Q: What does ML-r2SCAN give for the (103) surface of TbHf2Zr6IrRu8 (P4/mmm)?
A: The specific surface energy is 2.36 J/m^2.